# Machine-learning estimates for known or invented materials

Mg2CoTaS6 (space group R3) / ML-r2SCAN+U / m_h*: 1.70 m_0
Al (space group #139), isolated Ni solute atom / ML-r2SCAN / ΔH_sol (elemental solute reference): -0.75 eV
amorphous Al57B27Nb12Ge4 oxide / ML-r2SCAN (remark: a learned potential made the glass) / static dielectric constant ε_0: 8.3
Si (001) with a LaC2 overlayer, with Li segregation / ML-r2SCAN with HSE06 band edges (remark: this method failed a lab check) / n-type SBH: 0.27 eV
HfO2 (space group #14), Nb substituting for Hf / ML-r2SCAN (remark: further charges may be stable) / (0/-) charge transition level above the VBM: 4.29 eV
CsHf3TaZn3N8 (space group #7), (010) slab / ML-RPBE / energy of adsorption of CO (GGA-RPBE): -0.95 eV
CaRuGa2Si (space group #63) / ML-r2SCAN / bare plasma frequency ω_pl: 4.05 eV
NaLi7Mo4S2O14 (space group Fd-3m) / ML-r2SCANh / formation energy from the elements: -2.14 eV atom⁻¹
LaMg2Zn2 (space group I4/mmm), (102) surface / ML-RPBE / energy of adsorption of NH2 (GGA-RPBE): -0.87 eV
CuPd (110) on top of N-terminated Ta2N (−12−11) / ML-r2SCAN+rVV10 (remark: this method failed a lab check) / work of interfacial separation per unit area: 3.36 J m⁻²
MgCoZn (space group #63) / ML-r2SCAN / K_0: 87 GPa
HgCd2Se3 (space group Cc), Hg on Cd's site, in the growth that favours it most / ML-r2SCAN+rVV10 with HSE06 band edges (remark: further charges may be stable) / defect formation energy with E_F halfway between the VBM and CBM: 0.07 eV
V7FeSn2Ge2 (space group #63) / ML-r2SCAN / formation energy from the elements: -0.20 eV atom⁻¹
AgNa2NiO2 (space group Pnma) / ML-HSE06 / high-frequency dielectric constant ε_∞: 4.16
NdMg2Rh9 (space group #123), pair of Mg_Nd and Nd_Mg antisite defects, charge: 0 / ML-r2SCAN / defect formation energy E_form of a closely spaced antisite pair: -0.37 eV
Sr3Ti2Si(BO3)6 (space group #2) / ML-r2SCAN / high-frequency dielectric constant ε_∞ (r2SCAN): 3.40
In3Co (space group P4/mmm), (211) surface / ML-r2SCAN / work function Φ: 4.14 eV
amorphous zirconium barium titanium oxide (Zr0.62Ba0.31Ti0.07O1.69) / ML-r2SCAN (remark: a learned potential made the glass) / static dielectric constant ε_0: 18.8
NaPbZrVO6 (space group #115), (103) slab, from the bulk band edges / ML-r2SCAN+U / ionization energy: 6.01 eV
Ba3Ge2Se2 (space group #38), Cl substituting for Se / ML-r2SCAN+rVV10 with HSE06 band edges (remark: further charges may be stable) / (0/-) charge transition level above the VBM: 1.45 eV
Al(F) alloy at 750 K / ML-r2SCAN / segregation free energy at grain boundaries (ΔF_seg): -0.73 eV
K26BiNb7O32 (space group #1) / ML-HSE06 / predicted E_gap: 4.07 eV
Li6In4Cu3As6P (space group #31), (010) slab / ML-r2SCAN+rVV10 / ionization energy: 3.77 eV
Nb(110) on BN(0001) (layered boron nitride structure) / ML-r2SCAN+rVV10 (remark: this method failed a lab check) / work of interfacial separation per unit area: 0.65 J m⁻²